Estimates, from a fitted model

# ML-estimated band gap [electronvolts]; ML-estimated thermal conductivity [W/(cm K)]; ML-estimated shear modulus [GPa]
YGeAgS4, 2.61 0.0100 23
cubic Rb2NaSbBr6 (Fm-3m), 2.33 0.00350 7.8
Ba0.97Ca0.03Si2O5, 6.86 0.0219 38
Ge0.8B0.2Te, 0.82 0.0155 16
tetragonal MgIn2Se1.95S2.05 (I-42m), 2.22 0.0306 17
KLa2(CO3)3F, 6.17 0.0169 34
cubic Na0.9Cs0.1Br (Fm-3m), 6.81 0.0153 11
CaPH10Mo3O5, 2.63 0.0180 25